## Ge6H9BrN4O5 in P-1
ML-r2SCAN+rVV10 results
effective hole mass: 2.75 mₑ

## film of CaMoO4(001) [I41/a] on SrH2(100) [Pnma], fit 2
ML-r2SCAN+rVV10 with HSE06 band edges results
valence band step from SrH2 to CaMoO4: -2.53 eV